Surrogate-model predictions for real and hypothetical materials (not calculations)

With an ML model of a dielectric-dependent hybrid with spin–orbit coupling, we obtain for the junction between Sr0.5Pb0.5Zr0.25Ti0.75O3 and PbTiO3 on Sr0.5Pb0.5SnO3(001) (remark: this method failed a lab check) a conduction-band offset (PbTiO3 minus Sr0.5Pb0.5Zr0.25Ti0.75O3) of -0.13 eV.
With ML-r²SCAN+rVV10, we obtain for In(101) on Ge2Sb2Te5(0001) (remark: this method failed a lab check) a work of separation per unit area of 0.48 J m⁻².
With ML-r²SCAN+U, we obtain for cubic K3CrF6 in Fm-3m a mh* of 38 m0.
With ML-hybrid DFT (HSE06), we obtain for orthorhombic Hf3SnO8 in Pmmm an optical dielectric constant of 4.09.